Machine-learning estimates, not calculations

compound; space group; system; theory; remark; (-2/-3) level's depth below the conduction band minimum [eV]
monoclinic HfO2; P21/c; Re on Hf's site next to S on O's site; estimated DFT-HSE06; shallow levels aren't counted; 0.12